Within ML-r²SCAN+U, MnTa4O12 (manganese tantalum oxide) [No. 1] is found to have a distance to the next conduction band of its spin of 0.1 eV.
Within ML-r2SCAN meta-GGA, K2UO4 (potassium uranium oxide) [No. 139] is found to have a distance to the next conduction band of its spin of 0.0 eV.
Fe4MnO5 (iron manganese oxide) [No. 8] was studied in ML-r²SCAN+rVV10, where its distance to the next conduction band of its spin equals 0.5 eV.
MoMgO4 (molybdenum magnesium oxide) [No. 1] was studied in ML-r²SCAN+U, where its distance to the next conduction band of its spin equals 0.0 eV.
Within ML-r2SCAN meta-GGA, Na3Sr2RuO6 (sodium strontium ruthenium oxide) [No. 12] is found to have a distance to the next conduction band of its spin of 0.0 eV.
Li4GaCeO6 (lithium gallium cerium oxide) [No. 5] was studied in ML-r2SCAN meta-GGA, where its distance to the next conduction band of its spin equals 0.5 eV.
Cs5EuO4 (cesium europium oxide) [No. 14] was studied in ML-r²SCAN+U+rVV10, where its distance to the next conduction band of its spin equals 0.2 eV.
K2Cr2USe6 (potassium chromium uranium selenide) [No. 12] was studied in ML-r²SCAN+rVV10, where its distance to the next conduction band of its spin equals 0.3 eV.